Estimates, from a fitted model

Columns: ML-estimated formation enthalpy [eV atom⁻¹]; ML-estimated Debye temperature θ_D [K]
PdFeAl2: -0.55, 450
N6Ni: 0.61, 340
GaTiOs2: -0.46, 370
NdNaRb2Cl6: -2.43, 190
ErSi3: -0.42, 410
Zn4Mg2Sm3N3O15: -2.14, 400
PO2: -2.17, 350
HgSbF7: -2.07, 200
Hf7Cu10: -0.15, 290
RuPr2H5: -0.62, 340
O0.6Se0.4: -0.78, 220
RbAl8: -0.04, 380
Cl4Pd (space group Pa-3, cubic): -0.41, 170
Co3S2: -0.41, 430
CeAlAg2Rh2: -0.53, 250
GdTe2: -1.35, 200
Ag2SeS3: -0.10, 180
CaB4S6F2: -1.31, 300
NdO6Li9: -2.33, 660
ZnCs3: 0.04, 53
Pr3IrO3F7: -3.41, 320
OsO3: -0.96, 380
AgRh: 0.19, 290
TeBr4 (space group P2/c, monoclinic): -0.40, 110